formula; symmetry; functional; ε2^inter(0.75 eV)
monoclinic LaPt₂Sn₃Sr₂; Cm, monoclinic; ML-r2SCAN; 28.7
hexagonal Ga₃IrLu₃Sn₂; P6̄m2, hexagonal; ML-r2SCAN; 9.0
trigonal Nb₆NiRu₃Ti₂Zn₃₂; P3m1, trigonal; ML-r2SCAN; 55
monoclinic Al₃F₃Sc; P2₁/m, monoclinic; ML-r2SCAN; 7.9